Crystal, Space group, Theory, E_coh per atom [eV per atom]
NaCaInCl6, "P-31c, trigonal", ML-r2SCAN+rVV10, 3.60